# Properties predicted by machine learning for known or invented materials (not calculations)

Crystal; Symmetry; System; Method; Remark; Result
PdCu6Au; P4/mmm, tetragonal; -; ML-DFT (r2SCAN); -; plasma energy 6.71 eV
GaTiO2(AsO4); P-1, triclinic; T = 300 K; ML-DFT (r2SCAN); -; isotopically pure lattice thermal conductivity 5.4 W/m-K
C16H11OCl; P1, triclinic; -; ML-hybrid DFT (HSE06); -; estimated band gap E_g 3.28 eV
monolayer SnS on VN(100); -; -; ML-r2SCAN+rVV10; -; W_ad (unrelaxed) 0.66 J m-2
HfPt12Au6; R-3, rhombohedral; -; ML-DFT (r2SCAN); -; ΔH_f -0.19 eV atom⁻¹
interface between Y3Ni and a-HfO2, with 4.5 interfacial O atoms per nm²; -; -; ML-DFT (r2SCAN); "a learned potential made the glass; this method failed a lab check"; effective work function (EWF) 3.34 eV
bilayer V2NiTe6; -; -; ML-r2SCAN+rVV10; this method failed a lab check; ideal work of separation 0.377 J m-2
amorphous As79Ta21 oxide; -; -; ML-hybrid DFT (HSE06); a learned potential made the glass; estimated E_g (with band tails) 4.44 eV
YAg2Sb3; C2/m, monoclinic; -; ML-DFT (r2SCAN); -; K_0 63 GPa
largely disordered CrHf on amorphous ZrO2 with 2 O/nm² between them; -; -; ML-DFT (r2SCAN); "a learned potential made the glass; this method failed a lab check"; effective work function (EWF) 3.52 eV
ZrMnRh2; P4/mmm; (101) surface; ML-DFT (r2SCAN); -; electron work function 3.98 eV
interface between crystalline Mo3TaC4 and a-HfO2, with 2 interfacial O atoms per nm²; -; -; ML-DFT (r2SCAN); a learned potential made the glass; W_sep (unrelaxed) 3.04 J m-2